Machine-learning estimates for materials that may not exist (not first-principles results)

crystal, symmetry, method, largest gap in the phonon spectrum [cm-1]
Mn2In2O7, "Fd-3m, cubic", ML-r²SCAN+U, 18